Estimated by a model fitted to DFT

tetragonal YSi2(001)/SrZn2P2(10-11)
functional: estimated r²SCAN+rVV10
remark: this method failed a lab check: work of separation
work of interfacial separation: 0.88 J m-2

TaAs2(20-1)/LaNi2(111)
functional: estimated r²SCAN+rVV10
work of interfacial separation: 2.4 J m-2

Mg2GeO4(111)/InGaO3(0001)
functional: estimated r²SCAN+rVV10
work of interfacial separation: 2.71 J m-2

LiGa(100)/Hf(10-10)
functional: estimated r²SCAN+rVV10
work of interfacial separation: 2.53 J m-2

Pnma ZrGe(010) on I4/mmm In(001)
functional: estimated r²SCAN+rVV10
work of interfacial separation: 1.69 J m-2

ThTe(110)/Tm(0001)
functional: estimated r²SCAN+rVV10
work of interfacial separation: 2.03 J m-2

Pm-3m TbZn(100) on Pmmn Ag3Sn(001)
functional: estimated r²SCAN+rVV10
work of interfacial separation: 2.39 J m-2

Zr(10-10)/Nb2AlC(0001)
functional: estimated r²SCAN+rVV10
work of interfacial separation: 4.25 J m-2

LaFeO3(100)/Ca3WO6(010)
functional: estimated r²SCAN+rVV10
work of interfacial separation: 2.72 J m-2

Ag(111) bonded to W-terminated W2B(001)
functional: estimated r²SCAN+rVV10
remark: this method has passed no lab check, and failed one on pairs that react
work of separation (WoS): 3.35 J m-2

Cu2CdSiTe4(110)/KDyS2(10-14)
functional: estimated r²SCAN+rVV10
work of interfacial separation: 0.47 J m-2

MnPt(101)/SrPd5(0001)
functional: estimated r²SCAN+rVV10
work of interfacial separation: 3.73 J m-2